crystal, symmetry, theory, static dielectric constant ε0
MgRbBSe3, "P213, #198", ML-r2SCAN, 7.1
Ce3Lu3As2O14, Cmcm, ML-r2SCAN, 20.7
Gd2Sr2O2Se3, "C2/m, #12", ML-r2SCAN, 14.2
NbYO4, "I41/a, #88", ML-r2SCAN, 19.1
RhPtF6, "P-1, #2", ML-r2SCAN and HSE06, 5.56
Ge2SiO6, C2/c, ML-r2SCAN, 4.89
NbTaY2Ac2O12, "P2, #3", ML-PBE0, 19.3
Y6I6O5F2, "P1, #1", ML-r2SCAN, 10.9
CuY2KSe4, "Cmcm, #63", ML-r2SCAN, 14.4
MnNa2SiS4, "I-4, #82", ML-r2SCAN and HSE06, 7.3
HfSrCl6, "R-3, #148", ML-r2SCAN and r2SCAN+rVV10, 6.07
MgHg2Se2S, "Cmc21, #36", ML-r2SCAN and r2SCAN+rVV10, 14.4
InYIBr7, "P-4m2, #115", ML-r2SCAN and r2SCAN+rVV10, 6.9
FeGe2O4, "R-3, #148", ML-r2SCAN+U and HSE06, 9.9
Co3FeAc4Ba2O14, "I4/mmm, #139", ML-r2SCAN+U and HSE06, 30.5
ScLuO3, "Pnma, #62", ML-r2SCANh, 27.8
SnZr2O6, "Pbcn, #60", ML-r2SCAN, 20.6
BiGd9O15, "P-1, #2", ML-r2SCAN and PBEsol+U, 21.9
Y2Sc4O9, "P-3c1, #165", ML-r2SCANh, 17.6
BaPbO2TiN2, "Cm, #8", ML-PBE0, 34.9
ThAlCsSe4, "Aea2, #41", ML-r2SCAN and r2SCAN+rVV10, 10.5
Sc3Zr2LaSr3O13, "P21/m, #11", ML-r2SCAN, 33.1
Cu2UO2(VO4)2, C2/m, ML-r2SCAN and HSE06, 9.6
LiRb2PO4, "Cmc21, #36", ML-r2SCAN, 6.7